Estimates for ideal, clean interfaces

{"formula": "cubic C(111)/SrSb₂O₆(112̄0) interface", "xc": "ML-r2SCAN+rVV10", "work of separation per unit area [J/m^2]": 0.73}
{"formula": "AlAs(110)/LaSeF(101̄0) interface", "xc": "ML-r2SCAN+rVV10", "work of separation per unit area [J/m^2]": 0.83}
{"formula": "Ta₂Si(211)/Nd₂O₃(0001) interface", "xc": "ML-r2SCAN+rVV10", "remark": "this method failed a lab check: work of separation", "work of separation per unit area [J/m^2]": 1.81}
{"formula": "HfGe₂(001)/CaHCl(001) interface", "xc": "ML-r2SCAN+rVV10", "remark": "this method failed a lab check: work of separation", "work of separation per unit area [J/m^2]": 0.48}
{"formula": "Ru₂Si(001)/YSi(010) interface", "xc": "ML-r2SCAN+rVV10", "work of separation per unit area [J/m^2]": 3.54}
{"formula": "cubic GeTe(100)/AgLaOS(102) interface", "xc": "ML-r2SCAN+rVV10", "work of separation per unit area [J/m^2]": 0.95}
{"formula": "I4/mmm NbGa3(001) on I4/mmm Ba2ZrO4(001)", "xc": "ML-r2SCAN+rVV10", "remark": "this method failed a lab check: work of separation", "work of separation per unit area [J/m^2]": 0.72}
{"formula": "PdSb₂(110)/Ru(0001) interface", "xc": "ML-r2SCAN+rVV10", "work of separation per unit area [J/m^2]": 2.86}